Estimated by a model fitted to DFT

[ML-estimated HSE06] 3C-SiC, As at a C site paired with Ge replacing a Si atom: binding energy of the pair in charge state +1 = -0.1 eV
[surrogate HSE06] quartz-type GeO2, one Hf atom in place of a host Ge atom in the first coordination shell of Na at a site normally held by Ge: binding energy of the 0 complex = 0.99 eV
[ML-estimated HSE06] beta-Ga2O3, Sr_Ga substitution next to substitutional yttrium on the gallium sublattice: binding energy with pair and constituents neutral = 0.1 eV
[ML-HSE06] θ-Al2O3, complex of Na replacing an Al atom and Se at an O site: fixed-charge binding energy (q = +3) = 4.52 eV
[surrogate HSE06] α-quartz SiO2 in P3221, Re on Si's site next to Zr on Si's site: binding energy (positive if they attract) (between neutral defects) = 0.36 eV
[ML-estimated HSE06] wurtzite GaN, Cl on N's site next to Fe on Ga's site: binding energy of the neutral pair = 1.81 eV
[ML-estimated hybrid DFT (HSE06)] wurtzite zinc(II) oxide, complex formed by interstitial vanadium and substitutional Ga on the Zn site: binding energy (neutral defects, isolated defects minus complex) = -0.59 eV
[ML-predicted HSE06] diamond (C), O on the C sublattice next to N on the C sublattice: defect-pair binding energy for N_C(0) + O_C(0) → N_C–O_C(0) = 3.74 eV
[ML-predicted HSE06] ferroelectric orthorhombic HfO2, As on Hf's site next to S on O's site: binding energy with the Fermi level at the conduction band's bottom = 1.14 eV
[ML-estimated HSE06] β-Si3N4, La at a Si site beside Ge replacing a Si atom: binding energy (positive if they attract) (Ge_Si(0) + La_Si(-1) → Ge_Si–La_Si(-1)) = -0.02 eV
[estimated HSE06] wurtzite AlN, first-neighbour pair formed by K at a site normally held by Al and Ag substituting for Al: binding energy of the -2 complex = 0.28 eV
[surrogate HSE06] c-Si, nearest-neighbour pair of the Li interstitial and the P-on-Si substitution: binding energy (positive if they attract) (between neutral defects) = -0.01 eV